Estimates for ideal, clean interfaces

## film of cubic LuIr₂(111) on cubic YB₁₂(111)
ML-predicted r²SCAN+rVV10 results
work of separation: 6.08 J/m²

## film of cubic YPt₃(110) on rhombohedral Ba₃Nb₂O₈(011̄2)
ML-predicted r²SCAN+rVV10 results
remark: this method failed a lab check: work of separation
work of separation: 1.48 J/m²

## I-4 BAsO4(100) on Fm-3m BaO(100)
ML-predicted r²SCAN+rVV10 results
work of separation: 0.53 J/m²

## film of cubic Ac(110) on orthorhombic ScGe(010)
ML-predicted r²SCAN+rVV10 results
work of separation: 1.62 J/m²

## film of cubic MgAg(110) on tetragonal HgCdTe₂(112) [zincblende (110)]
ML-predicted r²SCAN+rVV10 results
remark: this method failed a lab check: work of separation
work of separation: 1.08 J/m²

## Pm-3m Pd3Sn(111) on P-3m1 SiTe2(0001)
ML-predicted r²SCAN+rVV10 results
work of separation: 1.31 J/m²

## film of orthorhombic ZrSi(001) on hexagonal MoSe₂(0001)
ML-predicted r²SCAN+rVV10 results
remark: this method failed a lab check: work of separation
work of separation: 0.69 J/m²

## film of hexagonal Ru(101̄1) on orthorhombic Co₂Si(100)
ML-predicted r²SCAN+rVV10 results
work of separation: 4.96 J/m²

## film of orthorhombic Co₂Si(001) on cubic NdHg(100)
ML-predicted r²SCAN+rVV10 results
work of separation: 3.29 J/m²

## film of cubic ScAl₃(111) on hexagonal Co(0001)
ML-predicted r²SCAN+rVV10 results
work of separation: 3.57 J/m²

## I-43d Cu15Si4(110) on P-4m2 Ga2AsP(100) [zincblende (110)]
ML-predicted r²SCAN+rVV10 results
remark: this method failed a lab check: work of separation
work of separation: 1.64 J/m²

## Pm-3m YbPd(110) on P63/mmc VP(10-10)
ML-predicted r²SCAN+rVV10 results
work of separation: 2.09 J/m²

## Y(0001)/C49-type TiSi₂(010) stack
ML-predicted r²SCAN+rVV10 results
remark: this method has passed no lab check, and failed one on pairs that react
work of separation: 3.03 J/m²

## film of orthorhombic TiSi(001) on orthorhombic BaNb₂O₆(010)
ML-predicted r²SCAN+rVV10 results
remark: this method failed a lab check: work of separation
work of separation: 1.11 J/m²

## P-6m2 WN(0001) on Pm-3m ScPt3(100)
ML-predicted r²SCAN+rVV10 results
work of separation: 5.38 J/m²

## film of tetragonal Ba₂PbO₄(001) on TiO₂(100) (P4₂/mnm)
ML-predicted r²SCAN+rVV10 results
work of separation: 0.46 J/m²

## film of cubic Cu₃Au(111) on hexagonal Ta₃AlC₂(0001)
ML-predicted r²SCAN+rVV10 results
work of separation: 4.03 J/m²

## Pm-3m YZn(110) on I4/mcm Hf2Si(101)
ML-predicted r²SCAN+rVV10 results
work of separation: 2.68 J/m²

## film of tetragonal MnIr(112) on hexagonal K₃Sb(0001)
ML-predicted r²SCAN+rVV10 results
remark: this method failed a lab check: work of separation
work of separation: 1.27 J/m²

## film of hexagonal ScB₂(101̄1) on hexagonal MgB₂(101̄1)
ML-predicted r²SCAN+rVV10 results
work of separation: 4.7 J/m²

## film of hexagonal K₃As(0001) on monoclinic MnPS₃(001)
ML-predicted r²SCAN+rVV10 results
work of separation: 0.5 J/m²

## film of cubic Nb(110) on cubic CuCl(110)
ML-predicted r²SCAN+rVV10 results
remark: this method failed a lab check: work of separation
work of separation: 2.36 J/m²

## film of cubic NiSi₂(111) on rhombohedral Sb₂Te₃(0001)
ML-predicted r²SCAN+rVV10 results
remark: this method failed a lab check: work of separation
work of separation: 0.45 J/m²

## Fm-3m PbTe(100) on I4/mmm CaO2(001)
ML-predicted r²SCAN+rVV10 results
work of separation: 0.41 J/m²

## film of cubic Fe(110) on rhombohedral MoB₂(101̄4)
ML-predicted r²SCAN+rVV10 results
work of separation: 4.11 J/m²

## Pm-3m ScAl3(100) on P63/mmc Ru(0001)
ML-predicted r²SCAN+rVV10 results
work of separation: 4.32 J/m²

## film of cubic AuZn(110) on hexagonal TaGe₂(0001)
ML-predicted r²SCAN+rVV10 results
work of separation: 2.13 J/m²

## film of hexagonal Pt₂Si₃(0001) on tetragonal TiAl(001)
ML-predicted r²SCAN+rVV10 results
work of separation: 4.46 J/m²

## film of cubic Nb₃Sn(111) on rhombohedral PdCoO₂(0001)
ML-predicted r²SCAN+rVV10 results
work of separation: 5.03 J/m²

## F-43m InSb(110) on Fm-3m K2Se(110)
ML-predicted r²SCAN+rVV10 results
work of separation: 0.44 J/m²

## film of tetragonal CoSn₂(101) on cubic Ge(100)
ML-predicted r²SCAN+rVV10 results
remark: this method failed a lab check: work of separation
work of separation: 1.37 J/m²

## film of cubic VIr₃(100) on tetragonal CaZnF₄(001)
ML-predicted r²SCAN+rVV10 results
remark: this method failed a lab check: work of separation
work of separation: 1.79 J/m²